# Surrogate-model predictions for materials that may not exist

formula	symmetry	method	ρ(300 K) [uOhm cm]
hexagonal LaPd2Al	P6_3/mmc	ML-r2SCAN	20.4
tetragonal Ca2CoSn5	I-42d	ML-r2SCAN	72
hexagonal NbPd2	P6_3/mmc	ML-r2SCAN	26.9
Ta3Te5	P-1	ML-r2SCAN	229
cubic DyHg	Pm-3m	ML-r2SCAN	35.8
YO	Cmcm	ML-r2SCAN	40.1
Zr4Ni3Se9	R-3m	ML-PBEsol	130
trigonal HfZr2Ge3	P-3m1	ML-PBEsol with spin–orbit coupling	27.7
monoclinic Nb3Cr2ReSi3	C2/m	ML-PBEsol	121
tetragonal ScZr4Cu	P4/mmm	ML-r2SCAN	67
tetragonal Zr3Sc8GaTeS4	I4/m	ML-r2SCAN	77
Hf3GaC	Cmcm	ML-PBEsol	32.9
ScPt2Te3	P21/m	ML-r2SCAN	83
TiBiSb	Fmmm	ML-r2SCAN	59
tetragonal Ba5Ag2Sb5Pt3	I4_1md	ML-PBEsol	71
tetragonal AuEr6Se	I4/mmm	ML-r2SCAN	98